# Learned estimates of DFT results for possibly hypothetical materials (not calculations)

Q: What does ML-r²SCAN+rVV10 give for Si4Sn3Te9Zr3 (Cmmm, no. 65)?
A: The mean linear CTE at room temperature is 12 ppm/K.

Task: estimate the ML-r²SCAN, quasi-harmonic to first order result for C4GaZr6 (Cmcm, no. 63).
Answer: mean linear thermal expansion coefficient at room temperature from r2SCAN 6 ppm/K

Task: estimate the ML-r²SCAN, quasi-harmonic to first order result for La2YAl2 (Immm).
Answer: mean linear thermal expansion coefficient at room temperature from r2SCAN 11 ppm/K

Task: estimate the ML-r²SCAN result for Hf2V (P6/mmm, no. 191).
Answer: mean linear CTE at room temperature 7 ppm/K

Q: What does ML-r²SCAN, quasi-harmonic to first order give for FeScZn2 (I-4m2, no. 119)?
A: The mean linear thermal expansion coefficient at room temperature from r2SCAN is 15 ppm/K.

Q: What does ML-r²SCAN, quasi-harmonic to first order give for Al3Au4Cu2Pd3 (P1, no. 1)?
A: The mean linear thermal expansion coefficient at room temperature from r2SCAN is 15 ppm/K.

Q: What does ML-r²SCAN, quasi-harmonic to first order give for Y6Mg5Al (Cmmm)?
A: The mean linear thermal expansion coefficient at room temperature from r2SCAN is 13 ppm/K.

Task: estimate the ML-r²SCAN result for LiO2Tl (P63/mmc, no. 194).
Answer: mean linear CTE at room temperature 22 ppm/K

Task: estimate the ML-r²SCAN+rVV10 result for PtSe2 (P-43m, no. 215).
Answer: mean linear CTE at room temperature 8 ppm/K

Task: estimate the ML-r²SCAN+rVV10, quasi-harmonic to first order result for Be3PoS2 (P3m1).
Answer: mean linear thermal expansion coefficient at room temperature from r2SCAN 8 ppm/K

Task: estimate the ML-r²SCAN result for LaSnBiMoO8 (P212121).
Answer: mean linear CTE at room temperature 9 ppm/K

Task: estimate the ML-r²SCAN, quasi-harmonic to first order result for ClF5 (I4).
Answer: mean linear thermal expansion coefficient at room temperature from r2SCAN 37 ppm/K